Machine-learning estimates, not calculations

{"compound": "Co₂FeAl (110) grown on Ti₃InN (110)", "method": "estimated r2SCAN+rVV10", "ideal work of separation [J/m2]": 4.54}
{"compound": "Cd(0001) on ZnGa2O4(001) (spinel structure)", "method": "estimated r2SCAN+rVV10", "remark": "this method failed a lab check: a work of adhesion's change between two substrates", "ideal work of separation [J/m2]": 0.86}
{"compound": "interface between TiAl (101) and baryte-structured BaSO₄ (100)", "method": "estimated r2SCAN+rVV10", "remark": "this method failed a lab check: a work of adhesion's change between two substrates", "ideal work of separation [J/m2]": 0.85}
{"compound": "Im-3m Cs(111) on P63/mmc C(0001)", "method": "estimated r2SCAN+rVV10", "ideal work of separation [J/m2]": 0.33}
{"compound": "ScAlN₂ (100) [wurtzite (11-20)] grown on CdP₂ (110)", "method": "estimated r2SCAN+rVV10", "ideal work of separation [J/m2]": 1.02}
{"compound": "TiAl(101) on WSi2(110) (molybdenum disilicide structure)", "method": "estimated r2SCAN+rVV10", "remark": "this method has passed no lab check, and failed one on pairs that react", "ideal work of separation [J/m2]": 3.71}
{"compound": "Ca (100) grown on Ta₂GaC (0001)", "method": "estimated r2SCAN+rVV10", "ideal work of separation [J/m2]": 2.25}
{"compound": "Ta₄N₅ (100) grown on Zr₅Al₃C (0001)", "method": "estimated r2SCAN+rVV10", "ideal work of separation [J/m2]": 3.17}
{"compound": "LiZn (100) grown on Xe (100)", "method": "estimated r2SCAN+rVV10", "remark": "this method failed a lab check: work of separation", "ideal work of separation [J/m2]": 0.17}
{"compound": "BaCl₂ (100) grown on SnTe (100)", "method": "estimated r2SCAN+rVV10", "ideal work of separation [J/m2]": 0.42}
{"compound": "Na (110) grown on CuAu₃ (111)", "method": "estimated r2SCAN+rVV10", "ideal work of separation [J/m2]": 1.62}
{"compound": "ScSb (100) grown on TaN (112̄0) (P6̄2m)", "method": "estimated r2SCAN+rVV10", "ideal work of separation [J/m2]": 1.25}